# Estimates from a network trained on simulations for possibly hypothetical materials (not simulated directly)

[ML-r²SCAN] Sr4TiNb3O12 (space group Im-3m): bulk modulus = 189 GPa
[ML-r²SCAN] Ba4Sr4IrPd4Pt3 (space group Amm2): bulk modulus = 47.6 GPa
[ML-r²SCAN] Sc3In2Ga3Ir (space group Pnma): bulk modulus = 97 GPa
[ML-r2SCAN+rVV10] cadmium gallium telluride (space group I-4): bulk modulus = 32.9 GPa
[ML-r2SCAN+rVV10] C10H12F4I2N2O2 (space group P21/c): bulk modulus = 12.4 GPa
[ML-r2SCAN+rVV10] Zr2Se (space group P4/nmm): bulk modulus = 83 GPa
[ML-r²SCAN] SePdSi (space group Pnma): bulk modulus = 98 GPa
[ML-r²SCAN] Sr5InZn4 (space group P4/mmm): bulk modulus = 28.9 GPa
[ML-r²SCAN] Ca2RuIn (space group Immm): bulk modulus = 46.5 GPa
[ML-r2SCAN+U] LiMn2Cr3O8 (space group R3m): bulk modulus = 165 GPa
[ML-GGA-PBEsol] HfNbAlTc (space group P-3): bulk modulus = 169 GPa
[ML-r2SCAN+rVV10] AgNpSe2 (space group P21/c): bulk modulus = 61 GPa
[ML-r2SCAN+rVV10] MoPtSn (space group F-43m): bulk modulus = 173 GPa
[ML-r²SCAN] Sr4OCl6 (space group P63mc): bulk modulus = 38.4 GPa
[ML-r2SCAN+U+rVV10] CaZn2Ti4O12 (space group P-1): bulk modulus = 123 GPa
[ML-r²SCAN] Zn2B6TeSe4S6 (space group Pna21): bulk modulus = 76 GPa
[ML-r2SCAN+rVV10] HgTa2S4 (space group P1): bulk modulus = 47.3 GPa
[ML-r²SCAN] PtRhF6 (space group C2): bulk modulus = 61 GPa
[ML-r²SCAN] ScNb2B6 (space group R3m): bulk modulus = 259 GPa
[ML-r²SCAN] Zr2W7N10 (space group P4/mmm): bulk modulus = 324 GPa
[ML-r2SCAN+rVV10] KTi3As5 (space group P6/mmm): bulk modulus = 42.6 GPa
[ML-r²SCAN] CaPtCuSi2 (space group I-4m2): bulk modulus = 118 GPa
[ML-r2SCAN+rVV10] CuSi3TeAs7Se22 (space group C2/c): bulk modulus = 18.3 GPa
[ML-r²SCAN] BaIr4In6 (space group I-42m): bulk modulus = 107 GPa
[ML-r2SCAN+rVV10] NaNb2Te4 (space group P3m1): bulk modulus = 40.1 GPa
[ML-r²SCAN] Sc7Ti16C14N8 (space group R-3): bulk modulus = 238 GPa
[ML-r²SCAN] CaLa3Ge2 (space group Pmc21): bulk modulus = 44.3 GPa
[ML-r²SCAN] C8H17BrN2 (space group P21): bulk modulus = 10.8 GPa
[ML-r2SCAN+U+rVV10] C12Li18Mn3N4O18 (space group P-1): bulk modulus = 57 GPa
[ML-r2SCAN+U] EuInN3 (space group Pnma): bulk modulus = 109 GPa
[ML-r²SCAN] Ba2CuBi (space group Fm-3m): bulk modulus = 28.6 GPa
[ML-r²SCAN] MgInSi (space group I4/mmm): bulk modulus = 57 GPa